Estimated by a model fitted to DFT

ML-predicted r2SCAN+rVV10 predicts that I-4 Zr3Te(110) on Im-3m Ta(100) has a work of separation of 4.02 J/m². ML-predicted r2SCAN+rVV10 gives a film of cubic AgBr(100) on cubic antiperovskite Ca3PN(100) a work of separation of 1.49 J/m².